ML-r²SCAN+U and HSE06 gives Ca₄LaY₃Fe₄O₁₆ in No. 2 a high-frequency dielectric constant of 4.33.
ML-r2SCAN gives Cd6OSe5 in Pmm2 an ε_∞ (r2SCAN) of 6.73.
ML-r2SCAN gives Li4NiSn4O12 in P21 a high-frequency dielectric constant of 4.82.
ML-r²SCAN and r²SCAN+rVV10 predicts that α-potassium ditelluride has a high-frequency dielectric constant of 4.24.
ML-HSE06 predicts that SmHfTaO6 in Pna21 has a high-frequency dielectric constant of 4.25.
ML-r2SCAN gives Zr(BH₄)₂F₂ in No. 36 an ε_∞ (r2SCAN) of 2.71.
ML-r²SCAN and HSE06 predicts that BaInAgAsF₁₁ in No. 148 has a high-frequency dielectric constant of 2.21.
ML-HSEsol gives Zn₂InAl₆As₇Te₂ in No. 36 a high-frequency dielectric constant of 8.5.